crystal & symmetry & system & theory & remark & result \\
\hline
amorphous Al52Ti21Zr19Bi8 oxide & - & - & ML-r²SCAN with HSE06's shift & a learned potential made the glass; this method failed a lab check & predicted Tauc band gap 4.26 eV \\
La2O3-Ta2O5-TiO2-GeO2 glass (25.4 mol% La2O3, 23.9 mol% Ta2O5 and 20.9 mol% GeO2, balance TiO2) & - & - & ML-r²SCAN+rVV10 & a learned potential made the glass & density ρ 6.25 g/cm^3 \\
hexagonal Zr (10-13) & P63/mmc, #194 & - & ML-r2SCAN & - & WF 3.54 eV \\
GdNbSiN4 & C2/c & - & ML-r2SCAN & - & r2SCAN-calculated ε_inf 7.00 \\
CuAu(101) on a corundum-structured Ga2O3(0001) substrate & - & - & ML-r²SCAN+rVV10 & this method failed a lab check & ideal work of separation 1.16 J/m2 \\
tetragonal Sr2H6As5 (107) & I4/mmm, #139 & - & ML-r2SCAN & - & WF 3.79 eV \\
tetragonal Ga5RuMn4 (210) & P4/m, #83 & - & ML-r2SCAN & - & surface energy σ 1.34 J/m2 \\
monoclinic WSrO4 (110) & C2/m, #12 & from the bulk band edges & ML-r2SCAN & - & ionization potential 6.77 eV \\
monoclinic Sn3Cs2Sb2S10 & P21/c, #14 & neutral point defect V_S, S-rich & ML-r²SCAN+rVV10 & - & E_form 1.12 eV \\
monoclinic PbRb2Se3 & C2/m, #12 & - & ML-r²SCAN and r²SCAN+rVV10 & - & εs 9.3 \\
CdZr2SO8 & Cmmm & - & ML-HSE06 & - & predicted band-gap energy 3.82 eV \\
tetragonal ThCo2La2SrO8 (102) & P4/mmm, #123 & - & ML-r2SCAN & - & ionization potential 3.94 eV \\
orthorhombic Ru2MgCa2 (112) & Immm, #71 & - & ML-r²SCAN+rVV10 & - & WF 3.34 eV \\
Ca0.5Sr0.5TiO3–PbSn0.5Hf0.5O3 heterointerface on a (001) SrTiO3 substrate & - & - & an ML model of a dielectric-dependent hybrid + SOC & this method failed a lab check & valence band offset (first layer relative to the second layer) -0.55 eV \\
triclinic C4H6N2O4S (01-1) & P-1, #2 & - & ML-r²SCAN+rVV10 & - & surface energy σ 0.18 J/m2 \\
Si51H22B19O8 glass (2.380 g/cm3) & - & - & ML-r²SCAN+rVV10 & a learned potential made the glass & formation energy per atom (E_form) -0.09 eV atom⁻¹ \\